Crystal; Space group; Case; Method; Remark; Result
Fm-3m NaCl(110) on Pnnm RuAs2(010); -; -; ML-r2SCAN+rVV10; this method failed a lab check; work of separation 0.36 J/m²
F5Mn3O; C2/m; -; ML-DFT (r2SCAN); -; formation energy -2.73 eV per atom
K2SnZn; Cmcm; (100)-oriented surface; ML-DFT (r2SCAN); -; ionization energy 1.75 eV
S4SnSr2; I4/mmm; -; ML-r2SCAN and r2SCAN+rVV10; -; electronic permittivity 5.90